Neural-network predictions for possibly hypothetical materials (not calculations)

We ran ML-r2SCAN+rVV10 on amorphous Si54H24N16Mo6 (ρ = 2.416 g/cm³) (remark: a learned potential made the glass) and found that its Young's modulus is 121 GPa.

We ran ML-r2SCAN+rVV10 on amorphous Ta73La27 oxide (remark: a learned potential made the glass) and found that its Young's modulus is 86 GPa.

When amorphous W89Ni11 is calculated with ML-r2SCAN meta-GGA (remark: a learned potential made the glass; the modulus is about 15% above a fully relaxed glass's), the Young's modulus is 220 GPa.

We ran ML-r2SCAN+rVV10 on amorphous Al2O3-TiO2-In2O3 (molar ratio 30:46.2:23.8) (remark: a learned potential made the glass) and found that its Young's modulus is 125 GPa.

We ran ML-r2SCAN+rVV10 on amorphous Zr79Al21 (ρ = 2.368 g/cm³) (remark: a learned potential made the glass) and found that its Young's modulus is 89 GPa.

When amorphous In0.59Ga0.3Zn0.11O1.445 is calculated with ML-r2SCAN+rVV10 (remark: a learned potential made the glass), the Young's modulus is 108 GPa.

We ran ML-r2SCAN+rVV10 on amorphous Co83B17 oxynitride with 11% N (remark: a learned potential made the glass) and found that its Young's modulus is 93 GPa.

When amorphous ZrO2-WO3-Ta2O5 (molar ratio 76:19.8:4.2) is calculated with ML-r2SCAN+rVV10 (remark: a learned potential made the glass), the Young's modulus is 107 GPa.

When amorphous SiO2-Y2O3-Ta2O5-Bi2O3 (molar ratio 52.9:24.3:14:8.8) is calculated with ML-r2SCAN+rVV10 (remark: a learned potential made the glass), the Young's modulus is 84 GPa.

When amorphous GeO2-Sc2O3 (molar ratio 69.3:30.7) is calculated with ML-r2SCAN+rVV10 (remark: a learned potential made the glass), the Young's modulus is 96 GPa.

We ran ML-r2SCAN meta-GGA on amorphous Co30B22Ni25Sc23 (remark: a learned potential made the glass; the modulus is about 15% above a fully relaxed glass's) and found that its Young's modulus is 130 GPa.

We ran ML-r2SCAN+rVV10 on amorphous Se51In38As11 (remark: a learned potential made the glass) and found that its Young's modulus is 34.9 GPa.